ML-HSE06 + spin-orbit coupling predicts that InGaP (50% In)/GaP, strained to InP (001) (remark: this method failed a lab check) has a VBM of the first layer relative to the second layer of -0.22 eV.
ML-HSE06 + spin-orbit coupling gives Al0.4375Ga0.5625As/Hg0.5Zn0.5S on GaAs(001) (remark: this method failed a lab check) a VBM of the first layer relative to the second layer of 0.79 eV.
ML-HSE06 + spin-orbit coupling gives InAlAs (81.25% In)/CdMgSe (43.75% Cd), strained to AlAs0.625Sb0.375 (001) (remark: this method failed a lab check) a VBM of the first layer relative to the second layer of 1.30 eV.
ML-HSE06 + spin-orbit coupling gives InGaAs (68.75% In)/ZnSe, strained to InP (001) (remark: this method failed a lab check) a VBM of the first layer relative to the second layer of 0.76 eV.
ML-HSE06 + spin-orbit coupling gives InGaAs (68.75% In)/InAlAs (50% In), strained to InP (110) (remark: this method failed a lab check) a VBM of the first layer relative to the second layer of 0.34 eV.
ML-HSE06 + spin-orbit coupling gives SiGe (90.625% Ge)/ZnS0.25Se0.625Te0.125, strained to GaAs (001) (remark: this method failed a lab check) a VBM of the first layer relative to the second layer of 1.29 eV.
ML-HSE06 + spin-orbit coupling gives Zn0.125Cd0.1875Mg0.6875S/InAlP (18.75% In), strained to GaAs0.8125Sb0.1875 (110) (remark: this method failed a lab check) a VBM of the first layer relative to the second layer of -1.50 eV.
ML-HSE06 + spin-orbit coupling gives GaAs/GaAs0.3125P0.6875 on Si0.34375Ge0.65625(001) (remark: this method failed a lab check) a VBM of the first layer relative to the second layer of 0.26 eV.
ML-HSE06 + spin-orbit coupling predicts that In0.3125Ga0.6875As0.0625Sb0.9375/AlGaAs (43.75% Al), strained to GaP0.25Sb0.75 (001) (remark: this method failed a lab check) has a VBM of the first layer relative to the second layer of 0.88 eV.
ML-HSE06 + spin-orbit coupling gives GaAs/AlAsSb (62.5% Sb), strained to In0.5Al0.5As (001) (remark: this method failed a lab check) a VBM of the first layer relative to the second layer of 0.04 eV.
ML-HSE06 + spin-orbit coupling predicts that Al0.3125Ga0.6875N/In0.3125Al0.1875Ga0.5N on GaN(0001) (remark: this method failed a lab check) has a VBM of the first layer relative to the second layer of -0.42 eV.
ML-HSE06 + spin-orbit coupling gives AlGaSb (75% Al)/GaAsSb (25% Sb), strained to AlSb (110) (remark: this method failed a lab check) a VBM of the first layer relative to the second layer of -0.21 eV.
ML-HSE06 + spin-orbit coupling predicts that In0.5Ga0.5As0.5Sb0.5/InGaAs (12.5% In), strained to GaAs0.3125P0.6875 (001) (remark: this method failed a lab check) has a VBM of the first layer relative to the second layer of 0.80 eV.
ML-HSE06 + spin-orbit coupling predicts that Zn0.4375Mg0.5625S0.3125Se0.6875/In0.0625Al0.125Ga0.8125As, strained to GaAs (001) (remark: this method failed a lab check) has a VBM of the first layer relative to the second layer of -1.54 eV.
ML-HSE06 + spin-orbit coupling predicts that Si0.71875Ge0.15625Sn0.125/Si0.34375Ge0.625Sn0.03125, strained to Si (001) (remark: this method failed a lab check) has a VBM of the first layer relative to the second layer of -0.14 eV.
ML-HSE06 + spin-orbit coupling predicts that Al0.1875Ga0.8125As0.25Sb0.75/InGaP (87.5% In), strained to InP (001) (remark: this method failed a lab check) has a VBM of the first layer relative to the second layer of 0.96 eV.
ML-HSE06 + spin-orbit coupling predicts that InAs/In0.4375Al0.5625As0.5P0.5, strained to InP (001) (remark: this method failed a lab check) has a VBM of the first layer relative to the second layer of 0.54 eV.
ML-HSE06 + spin-orbit coupling gives Si0.9375Ge0.0625/Ge on Si0.5Ge0.5(001) (remark: this method failed a lab check) a VBM of the first layer relative to the second layer of -0.76 eV.
ML-HSE06 + spin-orbit coupling gives Si0.0625Ge0.875Sn0.0625/GeSn (3.125% Sn), strained to Ge (110) (remark: this method failed a lab check) a VBM of the first layer relative to the second layer of 0.01 eV.
ML-HSE06 + spin-orbit coupling predicts that InGaAs (31.25% In)/GaAs, strained to GaAs (110) (remark: this method failed a lab check) has a VBM of the first layer relative to the second layer of 0.17 eV.
ML-HSE06 + spin-orbit coupling predicts that In0.125Al0.3125Ga0.5625N/Mg0.1875Cd0.25Zn0.5625O, strained to GaN (0001) (remark: this method failed a lab check) has a VBM of the first layer relative to the second layer of -0.09 eV.
ML-HSE06 + spin-orbit coupling predicts that AlAsP (12.5% P)/Ge, strained to GaAs (001) (remark: this method failed a lab check) has a VBM of the first layer relative to the second layer of -1.29 eV.
ML-HSE06 + spin-orbit coupling predicts that ZnCdSe (81.25% Zn)/GaAsP (43.75% P), strained to AlP (001) (remark: this method failed a lab check) has a VBM of the first layer relative to the second layer of -0.58 eV.
ML-HSE06 + spin-orbit coupling gives Al0.5Ga0.5As0.875Sb0.125/In0.125Al0.125Ga0.75P, strained to GaAs (001) (remark: this method failed a lab check) a VBM of the first layer relative to the second layer of 0.38 eV.